In place of calculations or measurements, all entries below give a machine-learned model's estimate of what the named method would yield. Some random noise has been added.

With the ML-HSE06 functional, the pair binding energy for neutral defects (positive if bound) for the complex formed by Ni on a lattice site and a F interstitial (Ni_Si–F_i) in diamond cubic Si works out to 1.2 eV.
Next is silver in an interstitial position complexed with vanadium on the silicon site in zinc-blende SiGe (chemically ordered alloy), where ML-HSE06 puts the Eb (neutral pair from neutral constituents, positive means attraction) at 2.4 eV.
If ML-HSE06 is used for a complex of Na at a substitutional site and a Cu interstitial in silicon (Si), the resulting binding energy (positive if they attract) (between neutral defects) is 2.6 eV.
ML-HSE06 predicts the total neutral-cluster binding energy for a complex of one vacancy and one Sb and one Al on adjoining lattice sites in Si to be 3.64 eV.
The predicted binding energy for neutral defects (positive if bound) for the (Bᵢ–Pt_Si) defect complex in elemental silicon, using ML-HSE06, is 2.2 eV.
At the ML-HSE06 level, the total binding energy for a single SnC3V defect in diamond-cubic germanium (remark: all defects neutral) is about 1.04 eV.
The predicted incremental binding energy (separate cluster and interstitial minus the combined complex, all neutral) for the O_i defect held at a vacancy decorated with two Sb on adjacent substitutional sites in diamond-cubic Ge, using ML-HSE06, is 1.8 eV.
Result for a vacancy with two Mg and one Bi on neighbouring lattice sites in diamond-cubic Ge (Fd-3m), ML-HSE06 level, overall cluster binding energy (all species neutral, positive when more stable than the fully separated parts): 4.1 eV.
System: interstitial Mo next to interstitial S in diamond-cubic Ge (Fd-3m); functional: ML-HSE06; association energy (energy cost of separating the pair) for neutral defects: 0.9 eV.
For Cu at a substitutional site neighboring interstitial Cu in diamond cubic silicon (#227), the ML-HSE06 binding energy (positive if they attract) (between neutral defects) is 1.81 eV.
